Provenance: each value below was estimated by a machine-learned model emulating the named method, and none was calculated or measured. Some random noise has been added.

In this work, the segregation energy (dopant energy at the best interface site minus that inside the semiconductor) for Pd at an interstitial site at the Si(110) face beneath a layer of V3Si (A15) (remark: an idealized interface) at the surrogate r2SCAN level is -1.6 eV.
For the interfacial segregation energy of the amorphous Sc0.8Y0.2O1.5/Si(001) interface with Ga on the Si sublattice (remark: an idealized interface; a learned potential made the glass), surrogate r2SCAN yields 0.0 eV.
Turning to a single Cr interstitial at the buried interface of V3Pd-covered Si(111) (remark: an idealized interface), the surrogate r2SCAN interface segregation energy amounts to -3.2 eV.
When La2O3(0001) (A-type sesquioxide structure) coated with CuZn(110), with 5.3e14 O atoms per square centimetre at the boundary (remark: not checked against measurements) is treated with surrogate r2SCAN, the impurity-modified work of separation is 1.2 J/m².
Surrogate r2SCAN puts the bulk-to-interface transfer energy (dopant energy at the best interface site minus that in the semiconductor) for S at an interstitial site placed at the HfW2 (relaxed from COD 1538989)-on-Si(110) interface (remark: an idealized interface) at -3.5 eV.
In the surrogate r2SCAN description of the Ca/Si(110) heterointerface hosting interstitial N (remark: an idealized interface), the interfacial segregation energy is -3.4 eV.
